Output of a DFT surrogate for possibly hypothetical materials

ZnF3 (P41212)
functional: ML-HSE
predicted band gap: 2.6 eV